{"compound": "monoclinic Sm3YAg2F14", "space_group": "Cm", "system": "F_i center, in the growth that favours it most", "method": "ML-r2SCAN with HSE06 band edges", "remark": "further charges may be stable", "defect formation energy at mid-gap [eV]": -0.61}